A fitted model's guesses for known or invented materials.

According to ML-r2SCAN with hybrid band edges, amorphous Tm0.9Y0.1O1.5 on monolayer MoSe2 (remark: a learned potential made the glass; this method failed a lab check; 4f levels left out) has an electron barrier of 2.86 eV.